# A fitted model's guesses for possibly hypothetical materials

| Formula | Symmetry | Case | Theory | Median lifetime of heat-carrying phonons [ps] |
|---|---|---|---|---|
| Pb2La3Sb3O14 | R-3m, #166 | T = 300 K | ML-DFT-r2SCAN | 7 |
| K4ZnP2 | R-3m, #166 | T = 300 K | ML-r²SCAN+rVV10 | 8 |
| ZnPtSeO6 | P-31c | at 300 K | ML-DFT-r2SCAN | 12 |
| Mg2MnSiGe2O8 | P2_1, #4 | T = 300 K | ML-r²SCAN+U | 13 |
| ZnGa2GeN4 | I-42m, #121 | T = 300 K | ML-DFT-r2SCAN | 80 |
| K2ZnPd2O6 | C2/m, #12 | T = 300 K | ML-DFT-r2SCAN | 8 |
| PbAl4O7 | Cc, #9 | T = 300 K | ML-DFT-r2SCAN | 5 |
| La3Cu3Te3SeS2 | P-1, #2 | T = 300 K | ML-DFT-r2SCAN | 12 |
| Ba6La2Y2Sc2Mn2S17 | R-3c, #167 | T = 300 K | ML-r²SCAN+rVV10 | 9 |
| Na2ErAlF8 | P-1 | at 300 K | ML-DFT-r2SCAN | 3.3 |
| HgAl2S4 | Fd-3m, #227 | T = 300 K | ML-DFT-r2SCAN | 6 |
| Zn4MnS5 | Cm, #8 | T = 300 K | ML-DFT-r2SCAN | 103 |
| Ag2TbAlO4 | P-3m1 | at 300 K | ML-DFT-r2SCAN | 8 |
| LaScTeO6 | P312 | at 300 K | ML-DFT-r2SCAN | 10 |
| AgCd2InS4 | Cm, #8 | T = 300 K | ML-r²SCAN+rVV10 | 5 |
| Cs3Al2F9 | P63/mmc | at 300 K | ML-DFT-r2SCAN | 4 |
| Ca6TeS5 | C2/m | at 300 K | ML-r²SCAN+rVV10 | 15 |
| YAgOSe | P4/mmm, #123 | T = 300 K | ML-DFT-r2SCAN | 0.9 |
| AgPdF6 | P-1, #2 | T = 300 K | ML-r²SCAN+U | 5 |
| Mg2SBr2 | R-3m, #166 | T = 300 K | ML-r²SCAN+rVV10 | 7 |
| Rb2TlF5 | Pnma, #62 | T = 300 K | ML-r²SCAN+rVV10 | 3.8 |
| Li2HgSnO2S2 | Fmm2, #42 | T = 300 K | ML-DFT-r2SCAN | 5 |
| Sr2MnTaO6 | P21/c | at 300 K | ML-r²SCAN+U | 5 |
| YHgIO6 | P312 | at 300 K | ML-DFT-r2SCAN | 10 |